compound & space group & case & method & remark & result \\
\hline
ZrRu(100) (Pm-3m) contact to barium tungstate (001) (I4_1/a) & - & - & ML-r2SCAN+rVV10 with HSE06 band edges & this method failed a lab check & electron barrier 1.2 eV \\
Ir2MoSi & F-43m & (331) facet & ML-DFT (r2SCAN) & - & surface energy 1.8 J/m2 \\
BaSrNb4N8 & P-31m & - & ML-DFT (r2SCAN) & - & electronic permittivity by r2SCAN 6.2 \\
PrMg16Cu2Rh6 & P3m1 & (11-20) surface & ML-DFT (r2SCAN) & - & surface energy 1.1 J/m2 \\
ZnCr2TiO6 & R3 & - & ML-r2SCAN+U & - & mean electron effective mass 4 m_e \\
P21/m ZrSe3(101) on F-43m TiPtGe(100) & - & - & ML-r2SCAN+rVV10 with HSE06 band edges & - & valence offset (film less substrate) 0.1 eV \\
CsMn4CoAuN3 & Cmmm & (010) facet & ML-DFT (r2SCAN) & - & surface energy 0.2 J/m2 \\
olivine-type Mg2GeSe4 & - & Ge_Mg & ML-DD-RSH-CAM & further charges may be stable & transition level above valence band (+1/0) 1.1 eV \\